At the ML-HSE06+SOC level, the junction between In0.3125Ga0.6875As0.75P0.25 and AlP, pseudomorphic on GaAs(001) (remark: this method failed a lab check) shows a valence band offset ΔE_v (positive if lower in the second layer) of 0.90 eV.
According to ML-HSE06+SOC, In0.25Ga0.75As/In0.25Al0.75As on In0.5625Ga0.4375As(001) (remark: this method failed a lab check) has a valence band offset ΔE_v (positive if lower in the second layer) of 0.41 eV.
According to ML-HSE06+SOC, Zn0.5Cd0.25Mg0.25S0.6875Se0.3125/Zn0.0625Cd0.375Mg0.5625S on ZnSe(001) (remark: this method failed a lab check) has a valence band offset ΔE_v (positive if lower in the second layer) of 0.54 eV.
At the ML-HSE06+SOC level, the junction between GaSb and InAlAs (In content 75%), pseudomorphic on InP(001) (remark: this method failed a lab check) shows a valence band offset ΔE_v (positive if lower in the second layer) of 0.92 eV.
At the ML-HSE06+SOC level, CdSe0.1875S0.8125/CdTe on CdTe(001) (remark: this method failed a lab check) shows a valence band offset ΔE_v (positive if lower in the second layer) of -0.65 eV.
At the ML-HSE06+SOC level, the junction between Zn0.1875Cd0.125Mg0.6875S0.75Se0.25 and SiGe (Ge content 50%), pseudomorphic on Ge0.9Sn0.1(001) (remark: this method failed a lab check) shows a valence band offset ΔE_v (positive if lower in the second layer) of -2.05 eV.
At the ML-HSE06+SOC level, In0.375Ga0.625Sb/In0.875Al0.125Sb on In0.875Al0.125Sb(001) (remark: this method failed a lab check) shows a valence band offset ΔE_v (positive if lower in the second layer) of 0.20 eV.
At the ML-HSE06+SOC level, the junction between AlAsSb (Sb content 68.75%) and InAlAs (In content 81.25%), pseudomorphic on In0.375Al0.625As(110) (remark: this method failed a lab check) shows a valence band offset ΔE_v (positive if lower in the second layer) of 0.21 eV.